Values estimated by a neural network (not calculations)

ML-HSE06 + SOC predicts that an In0.1875Ga0.8125As0.3125Sb0.6875/Al0.5625Ga0.4375As0.125Sb0.875 heterostructure on GaSb(001) (remark: this method failed a lab check) has a ΔE_v (In0.1875Ga0.8125As0.3125Sb0.6875 relative to Al0.5625Ga0.4375As0.125Sb0.875) of 0.2 eV. ML-HSE06 gives Y4Bi4Ge6Si12O13 (Immm) an estimated bandgap energy of 0.8 eV. an ML model of a dielectric-dependent hybrid + SOC predicts that BaTiO3/KTa0.5Nb0.5O3 on BiInO3(001) (remark: this method failed a lab check) has a ΔE_v (BaTiO3 relative to KTa0.5Nb0.5O3) of 0.2 eV. ML-HSE06 gives melt-quenched amorphous Si0.7La0.3O1.59N0.18 (remark: a learned potential made the glass) an estimated electronic gap counting tail states of 5.0 eV. ML-r²SCAN+rVV10 with HSE06 band edges gives the Ti3C2Cl2–ML gallium telluride interface (remark: this method failed a lab check) a Schottky barrier to the conduction band of 1.0 eV. ML-HSE06 predicts that Ce6HoS12 (R-3) (remark: 4f levels left out) has an estimated bandgap energy of 0.0 eV. ML-r2SCAN gives the Cd2SeTe(001)/ruthenium aluminide interface an interface energy per unit area of 0.9 J m⁻². an ML model of a learned potential predicts that Si32.2Sc1.3O66.4 glass has a mass density ρ_m of 2.2 g/cm³. ML-r2SCAN predicts that Bi3VO7 (P-1) has an electronic contribution to the dielectric constant from r2SCAN of 5.2. ML-PBEsol gives the (130) surface of Ca2Ni9Ga (Cmmm) a surface energy per unit area of 1.8 J m⁻². ML-r2SCAN gives Sn3As2O (Cm) an E_f of -0.4 eV per atom. ML-r²SCAN+rVV10 predicts that the zirconium ditelluride–ML zirconium nitride chloride interface has an unrelaxed work of separation W_sep of 0.2 J m⁻². ML-r²SCAN+rVV10 with HSE06 band edges gives gallium nitride (11-20) [P63mc] grown on scandium borate (10-11) [R-3c] a ΔE_v (GaN relative to ScBO3) of 2.0 eV. ML-r2SCAN gives Fe7Al (Pm-3) an estimated bandgap energy of 0.0 eV. ML-r²SCAN+U gives Ge3WO8 (Pm) an E_f of -1.9 eV per atom. ML-r2SCAN predicts that the (221) surface of Ti2TcCo (Fm-3m) has a work function of 3.9 eV. ML-HSE06 + SOC gives an InGaP (In content 18.75%)/AlGaAs (Al content 6.25%) heterostructure on GaAs0.625P0.375(001) (remark: this method failed a lab check) a ΔE_c (Al0.0625Ga0.9375As relative to In0.1875Ga0.8125P) of -0.2 eV. ML-r²SCAN+rVV10 with HSE06 band edges gives Au(111) on Mg-ended KMgF3(001) (cubic perovskite structure) a Schottky barrier to the conduction band of 5.5 eV. ML-DD-RSH-CAM predicts that a lithium-on-magnesium substitution in orthorhombic MgSnN2 (remark: further charges may be stable) has an ε(−/0) − E_v of 1.2 eV. ML-r²SCAN+rVV10 gives Na4AuBrCl2 (P2/m) an E_f of -1.5 eV per atom. ML-r²SCAN with HSE06 band edges predicts that a tungsten-on-niobium substitution in Ra2ScNbO6 (Fm-3m) (remark: further charges may be stable) has an ε(−/0) − E_v of 4.0 eV. ML-HSE06 gives KNbF6 (R-3) a high-frequency relative permittivity of 2.0. an ML model of the study of a defect (r²SCAN, against HSE06's band edges) predicts that silver at an interstitial site in ZrTiSiGeO8 (I41/a) (remark: further charges may be stable) has a ΔH_f of the defect at E_F = E_VBM + E_g/2 in its most favorable growth limit of 6.2 eV. ML-r2SCAN gives Ba2Lu6ZrSnO14 (P-1) an electron effective mass m* of 1.7 m_e.